Formula	Functional	ΔG_seg at grain boundaries [eV]
Ti(Cd) alloy at 450 K	ML-DFT (r2SCAN)	-0.26
Cu(Ge) alloy at 450 K	ML-DFT (r2SCAN)	-0.40